compound; symmetry; theory; result
Be₂SnGeN₄; Pmn2₁, No. 31; ML-r²SCANh; optical dielectric constant 5.17
BaMg₆Be₂Cd₃S₁₂; Pm, No. 6; ML-r²SCAN; r2SCAN-calculated ε_inf 4.52